Estimated by a model fitted to DFT

estimated r2SCAN+rVV10 predicts that Ge₂As₂Te₅(0001) (P3̄m1) with a Ge₂Sb₂Te₅(0001) (P3̄m1) overlayer has a separation work of 0.34 J/m^2.
estimated r2SCAN+rVV10 gives I4/mmm Cs2HgO2(101) on P42/mnm MgH2(100) a separation work of 0.21 J/m^2.
estimated r2SCAN+rVV10 gives NiMnSb(110) (F4̄3m) with a Hf(101̄1) (P6₃/mmc) overlayer a separation work of 3.3 J/m^2.
estimated r2SCAN+rVV10 gives TaO₂(110) (P4₂/mnm) with an YMg(111) (Pm3̄m) overlayer a separation work of 2.31 J/m^2.
estimated r2SCAN+rVV10 predicts that NdN(100) (Fm3̄m) with a Ru₅Si₃(010) (Pbam) overlayer (remark: this method failed a lab check: work of separation) has a separation work of 2.45 J/m^2.
estimated r2SCAN+rVV10 gives Ir(111) (Fm3̄m) with a Ca(100) (Fm3̄m) overlayer a separation work of 3.09 J/m^2.
estimated r2SCAN+rVV10 gives Ca(111) on a SrVO₃(110) substrate (remark: this method has passed no lab check, and failed one on pairs that react) an ideal work of separation (W_sep) of 1.94 J/m^2.
estimated r2SCAN+rVV10 predicts that Cr₅B₃(001) (I4/mcm) with a Co₂FeAl(110) (Fm3̄m) overlayer has a separation work of 5.26 J/m^2.
estimated r2SCAN+rVV10 gives FeP₂(001) (Pnnm) with a SrAg₅(0001) (P6/mmm) overlayer (remark: this method failed a lab check: work of separation) a separation work of 2.22 J/m^2.
estimated r2SCAN+rVV10 gives CuAlTe₂(001) (I4̄2d) with a TaIr₃(100) (Pm3̄m) overlayer (remark: this method failed a lab check: work of separation) a separation work of 2.94 J/m^2.
estimated r2SCAN+rVV10 predicts that Na₂PtO₂(011) (Immm) with a Tl(0001) (P6₃/mmc) overlayer (remark: this method failed a lab check: work of separation) has a separation work of 0.63 J/m^2.
estimated r2SCAN+rVV10 predicts that PdTe₂(0001) (P3̄m1) with a Ti₂AlN(0001) (P6₃/mmc) overlayer has a separation work of 3.02 J/m^2.
estimated r2SCAN+rVV10 predicts that TiS₂(0001) (P3̄m1) with an YRh₂(111) (Fd3̄m) overlayer (remark: this method failed a lab check: work of separation) has a separation work of 2.34 J/m^2.
estimated r2SCAN+rVV10 gives TiAl(101) on RuSi(110) (caesium chloride structure) (remark: this method has passed no lab check, and failed one on pairs that react) an ideal work of separation (W_sep) of 3.67 J/m^2.
estimated r2SCAN+rVV10 predicts that Cmc21 Bi2GeO5(100) on P-3m1 Cs2PtC2(10-10) has a separation work of 0.39 J/m^2.
estimated r2SCAN+rVV10 gives K₂S(111) (Fm3̄m) with a Ta₅N₆(0001) (P6₃/mcm) overlayer (remark: this method failed a lab check: work of separation) a separation work of 1.99 J/m^2.